Machine-learning estimates, not calculations

Within ML-HSE06, a pair made of a substitutional lutetium impurity at the hafnium site and a substitutional lutetium impurity at the hafnium site (Lu_Hf–Lu_Hf) in o-HfO₂ (#29) is found to have an E_bind ((Lu_Hf-Lu_Hf) (q = +1) formed from Lu_Hf (q = 0) + Lu_Hf (q = +1), energy cost of separating the pair) of 0.75 eV.
Within ML-HSE06, a pair made of a carbon monovacancy and antisite silicon on the carbon sublattice (V_C–Si_C) in 4H-SiC is found to have an E_bind (Fermi level at the valence band maximum, energy cost of separating the pair) of 0.51 eV.